Estimates, from a fitted model

R-3m CaTa2As2O11 has an ML-estimated band gap of 4.1 electron-volts at room temperature.
Co0.03C0.97 displays an ML-estimated relative permittivity of 5.4.